Surrogate-model predictions for real and hypothetical materials:

With ML-HSE, we obtain for Li on Nb's site in Li2PNbO6 (R3) (remark: further charges may be stable) a transition level above valence band (+1/0) of 1.42 eV.

Calculations on Im-3m Nb(100) on Fm-3m Na2Te(111) with ML-r2SCAN+rVV10 (remark: this method failed a lab check) yield a work of separation of 0.75 J/m².

With ML-r²SCAN, we obtain for Sr₂SiSe₄ (P2₁/m) (remark: without LO-TO splitting) a highest zone-center phonon frequency of 442 cm-1.

Calculations on the H interstitial in AgTlTe (Pnma) (defect formation energy minimized over growth conditions) with ML-r2SCAN+rVV10 with HSE06 band edges (remark: further charges may be stable) yield a formation energy with Fermi level in mid gap of 1.62 eV.